Machine-learning estimates, not calculations

{"formula": "NdPt2 (111) (Fd-3m) deposited on NbRh3 (100) (Pm-3m)", "xc": "ML-r²SCAN+rVV10", "ideal work of separation [J/m²]": 4}